Estimates, from a fitted model

For each compound: ML-estimated bulk modulus [GPa]; ML-estimated formation enthalpy [eV/atom]
Sr₂HfFe₄Te₂Se₆, 39.9, -1.0
CeCuSn₅, 64, -0.37
K2CsH6N3, 17.0, -0.34
Yb₆Mn (I4/mcm), 23.1, -0.03
YMo₁₀P₁₂Os₄W₂, 220, -0.58
Ca₇Ga₂.₉₈Ge₀.₀₂, 31.0, -0.37
Al₂.₈Ge₀.₂Rh₂, 177, -0.9
MgTi₂, 78, 0.01
Ce3Ni7 (Cmmm), 101, -0.38
ScGaO3, 197, -3.1
Lu9Sc3ZnNiO20, 167, -3.6
Li₄Ce₂C₅O₁₅, 72, -2.3
CeW₂O₈, 64, -2.6
Mg₃AlZn₃, 58, -0.12
TmTiC₂, 184, -0.73
Li₄GeSe₄, 29.5, -1.1
Ca5Al2V4O18, 94, -3.1
Ca₂SnP₄O₁₄, 66, -2.7
Rb₂Ag₄Pd₃Br₁₂O₂₄ (P2₁/c), 24.9, -0.30
DyP₄Rh₆, 202, -0.9
Ba₁₆MoN₅, 13.5, -0.40
NaCa₂Te₂Si₅HO₁₅, 71, -2.6
LaMg₀.₀₁Cd₀.₉₉Pd, 69, -0.68
Ba₀.₈Sr₀.₂, 9.8, -0.03
La₀.₆₈Tm₀.₃₂, 33.1, -0.05
Cs₂CoH₁₂S₂O₁₄, 21.7, -1.4
TaSb, 138, -0.24
Cr₂Br, 46.1, -0.39
Tm₀.₇Sm₁.₃S₃, 81, -2.3
Zn4Os, 131, -0.06
Ni₀.₀₉Fe₀.₉₁O, 160, -1.4
Ca₀.₆₉Mg₀.₉₈₇Fe₀.₀₁Mn₀.₀₀₂C₂O₆.₃₁₁, 95, -2.2